monoclinic C8H8ClNO [Cc, no. 9] by ML-r²SCAN+rVV10 -> electron effective mass 5.3 m_e
triclinic Gd8GaAl7O24 (gadolinium gallium aluminum oxide) [P-1, no. 2] by ML-DFT-r2SCAN -> hole mass 3.17 m_e